Sc$_{5}$Si$_{3}$ on a Si(110) substrate
functional: ML-r2SCAN
interfacial energy γ: 0.7 J m-2

PtSn$_{4}$ on a 6H-SiC(000$\bar{1}$) substrate
functional: ML-r2SCAN
interfacial energy γ: 1.6 J m-2

TaNi3 on BeTe(110)
functional: ML-r2SCAN
interfacial energy γ: 1.3 J m-2

Ni3Sn4 on AlN(000-1)
functional: ML-r2SCAN
interfacial energy γ: 2.1 J m-2

Mo$_{2}$C on a GaSb(110) substrate
functional: ML-r2SCAN
interfacial energy γ: 1.5 J m-2

ZrBi on CdSe(0001)
functional: ML-r2SCAN
interfacial energy γ: -0.4 J m-2

VPd$_{2}$ on a H-terminated diamond(111) substrate
functional: ML-r2SCAN
interfacial energy γ: 0.6 J m-2

BeAu on ZnO(10-10)
functional: ML-r2SCAN
interfacial energy γ: -1.8 J m-2

Ta3Sn on diamond(111)
functional: ML-r2SCAN
interfacial energy γ: 3.1 J m-2

IrSi on an AlSb(001) substrate
functional: ML-r2SCAN
interfacial energy γ: 0.9 J m-2

TiSi on a BeTe(001) substrate
functional: ML-r2SCAN
interfacial energy γ: 1.1 J m-2

Mg on a 3C-SiC(100) substrate
functional: ML-r2SCAN
interfacial energy γ: 1.7 J m-2

Nb$_{5}$Si$_{3}$ on a Ge(100) substrate
functional: ML-r2SCAN
interfacial energy γ: 1.3 J m-2

TiAl on an InGaAs$_{2}$(001) substrate
functional: ML-r2SCAN
interfacial energy γ: 0.3 J m-2

Sc2Pt on ZnO(000-1)
functional: ML-r2SCAN
interfacial energy γ: -5.4 J m-2

Pd$_{2}$Ge on a 4H-SiC(000$\bar{1}$) substrate
functional: ML-r2SCAN
interfacial energy γ: 1.5 J m-2

Mg$_{2}$La on an InAs(100) substrate
functional: ML-r2SCAN
interfacial energy γ: -1.6 J m-2

Ti2Pd3 on Ga2AsP(110)
functional: ML-r2SCAN
interfacial energy γ: 0.4 J m-2

CrB$_{2}$ on a SiGe(110) substrate
functional: ML-r2SCAN
interfacial energy γ: 1.4 J m-2

VNi$_{3}$ on an AlSb(001) substrate
functional: ML-r2SCAN
interfacial energy γ: 0.6 J m-2

ZrNi3 on diamond(110)
functional: ML-r2SCAN
interfacial energy γ: 3.8 J m-2

ZrNi$_{2}$Si$_{2}$ on a BeTe(001) substrate
functional: ML-r2SCAN
interfacial energy γ: 1.2 J m-2

Eu on an InGaAs$_{2}$(001) substrate
functional: ML-r2SCAN
interfacial energy γ: -3.6 J m-2

NbNi$_{3}$ on a BeTe(110) substrate
functional: ML-r2SCAN
interfacial energy γ: 1.2 J m-2